compound, method, ΦBn [eV]
film of Ta(110) on Si2N2O(010), ML-r2SCAN+rVV10 with HSE06 band edges, 3.7
Mo(110) on Hf-ended SrHfO3(101) (orthorhombic perovskite structure), ML-r2SCAN+rVV10 with HSE06 band edges, 2.1
film of Ti(0001) on CeO2(110), ML-r2SCAN+rVV10 with HSE06 band edges, 0.6
film of Au(001) on WO3(010), ML-r2SCAN+rVV10 with HSE06 band edges, 0.2